Calculated results with some random noise added

4H-SiC (space group P63mc), nearest-neighbor pair of interstitial O and Mg substituting for Si
functional: approximate HSE06
association energy for Mg_Si(-2) + O_i(0) → Mg_Si–O_i(-2): 0.17 eV

monoclinic Ga2O3, indium substituting for gallium paired with lithium replacing a gallium atom
functional: approximate HSE06
remark: the host may rearrange around In_Ga–Li_Ga(+1)
binding energy (positive if they attract) (In_Ga(0) + Li_Ga(+1) → In_Ga–Li_Ga(+1)): -0.31 eV

Hf0.5Zr0.5O2 in hafnia's polar orthorhombic form, with Hf and Zr in alternate (001) planes, Al on Hf's site next to Al on Zr's site
functional: approximate HSE06
remark: the host may rearrange around Al_Hf–Al_Zr(0)
0/-2 level below the conduction band minimum: 4.26 eV

TiO2, +6 state of W_int, anatase
functional: approximate r2SCAN
remark: In r2SCAN a form with the displaced host atom further from the guest, or the host further rearranged, lies up to 0.5 eV below the lowest compact form
activation energy for migration (in all three dimensions): 2.38 eV